Within ML-r²SCAN, Ga2Al2Sr6SiO14 in P-1 is found to have an electron effective mass m* of 0.5 m0.
Within ML-r²SCAN, MoLi4O5 in P-1 is found to have an electron effective mass m* of 5 m0.
Within ML-r2SCAN+rVV10, Ba5Sb2O2 in Cc is found to have an electron effective mass m* of 0.9 m0.
Within ML-r²SCAN, BaSn2O5 in P-4m2 is found to have an electron effective mass m* of 0.3 m0.
Within ML-r2SCAN+rVV10, HgSr3Br8 in R-3m is found to have an electron effective mass m* of 0.5 m0.
Within ML-r2SCAN+U, MnTi2O2F15 in Cmme is found to have an electron effective mass m* of 13 m0.
Within ML-r2SCAN+U, Mn3Ba4O10 in Pbca is found to have an electron effective mass m* of 17 m0.
Sc2PbBr8 in P-1 was studied in ML-r2SCAN+rVV10, where its electron effective mass m* equals 4 m0.
SnFeCu2O4 in P-3m1 was studied in ML-r2SCAN+U, where its electron effective mass m* equals 0.8 m0.
Within ML-r²SCAN, HgAs4O6F2 in P21 is found to have an electron effective mass m* of 1.7 m0.
MnZnCo14O16 in P4/mmm was studied in ML-r2SCAN+U, where its electron effective mass m* equals 0.6 m0.
Al2(CO3)2(O2) in Pbam was studied in ML-r2SCAN+rVV10, where its electron effective mass m* equals 3 m0.
Hf3Rb2OF12 in R-3m was studied in ML-r²SCAN, where its electron effective mass m* equals 11 m0.
C8H20Ga2O2 in P-1 was studied in ML-r2SCAN+rVV10, where its electron effective mass m* equals 1.1 m0.
Within ML-r²SCAN, BaNb2O6 in Imm2 is found to have an electron effective mass m* of 1.1 m0.
GaCuCOF4 in R3m was studied in ML-r2SCAN+rVV10, where its electron effective mass m* equals 1.0 m0.
Within ML-r2SCAN+rVV10, Al2BiTe4 in P4/nnc is found to have an electron effective mass m* of 0.9 m0.
MgAgLaTeO6 in P21 was studied in ML-r²SCAN, where its electron effective mass m* equals 0.5 m0.
GaRbS2 in C2/c was studied in ML-r2SCAN+rVV10, where its electron effective mass m* equals 0.3 m0.
Within ML-r2SCAN+rVV10, C10H9AgF3N3O3S in P-1 is found to have an electron effective mass m* of 6 m0.
Sr2PtO4 in Cmce was studied in ML-r²SCAN, where its electron effective mass m* equals 0.9 m0.
Within ML-r²SCAN, K2NaTlO3 in R-3m is found to have an electron effective mass m* of 0.4 m0.
SnGa3Zn2B3O12 in Pnma was studied in ML-r²SCAN, where its electron effective mass m* equals 1.0 m0.
Within ML-r2SCAN+rVV10, C2NCl9 in R-3m is found to have an electron effective mass m* of 3 m0.